Machine-learning estimates, not calculations

film of Au(111) on AgAlTe2(101) | estimated r²SCAN+rVV10 (remark: this method failed a lab check: work of separation) | work of separation: 1.02 J/m2
film of Ni3C(11-23) on SrSi6N8(010) | estimated r²SCAN+rVV10 (remark: this method failed a lab check: work of separation) | work of separation: 2.42 J/m2
film of RuO2(100) on Ta2C(0001) | estimated r²SCAN+rVV10 | work of separation: 5.18 J/m2
Pm-3m LaZn(100) on Pm-3m TiRu(110) | estimated r²SCAN+rVV10 | work of separation: 3.2 J/m2